ML estimates for materials that may not exist

crystal; symmetry; case; theory; median τph (heat carriers) [ps]
tetragonal Ca₂ZnN₂; I4/mmm; absolute temperature 300 K; ML-DFT (r2SCAN); 8.4